rhombohedral AgVF6 (R-3, No. 148) was studied in ML-r2SCAN, where its ε(0) equals 9.7.
Within ML-r2SCAN, orthorhombic Y6Ni3Bi2Ru2O20 (Pbam, No. 55) is found to have an ε(0) of 24.6.
Within ML-r2SCAN, Cu2SiO4 (P-3m1) is found to have an ε(0) of 7.6.
monoclinic Zn20Al19As18P3S20 (Cm, No. 8) was studied in ML-r2SCAN and r2SCAN+rVV10, where its ε(0) equals 10.0.
Within ML-r2SCAN, orthorhombic Ca3Ga2N4 (Pnna, No. 52) is found to have an ε(0) of 19.3.
monoclinic Li2Si2S5 (C2/c, No. 15) was studied in ML-r2SCAN, where its ε(0) equals 7.9.
Within ML-r2SCAN+U and HSE06, monoclinic Nb2Ni6AsO13 (P21, No. 4) is found to have an ε(0) of 16.4.
Within ML-r2SCANh, rhombohedral LaLiO2 (R-3m, No. 166) is found to have an ε(0) of 19.1.
Within ML-r2SCAN+U and HSE06, tetragonal NiSiBO4 (I-4, No. 82) is found to have an ε(0) of 6.6.
CsS2O6F2 (P21/c) was studied in ML-r2SCAN and HSE06, where its ε(0) equals 4.29.
trigonal C6H18ClN3O7S (P31c, No. 159) was studied in ML-r2SCAN and r2SCAN+rVV10, where its ε(0) equals 4.17.
Within ML-r2SCAN+U, monoclinic In3AlTe2O10 (P21, No. 4) is found to have an ε(0) of 16.1.
Gd7ScMo12O48 (R3) was studied in ML-HSE06, where its ε(0) equals 7.3.
Within ML-r2SCAN+U, with HSE06's ε∞, FeWO4 (P2/c) is found to have an ε(0) of 16.7.
tetragonal FrCsBeO2 (I4/mmm, No. 139) was studied in ML-PBEsol+U, where its ε(0) equals 11.5.
monoclinic KH3P2O6 (P21/c, No. 14) was studied in ML-r2SCAN+rVV10, where its ε(0) equals 5.27.